According to ML-r2SCAN+U, Mo5HfY18O36 (space group P-3) has a me* of 3.4 m_0.
According to ML-r2SCAN with HSE06 band edges, the dicobalt silicide/zinc oxide (0001) contact (remark: this method failed a lab check) has a Schottky barrier to the conduction band of -0.58 eV.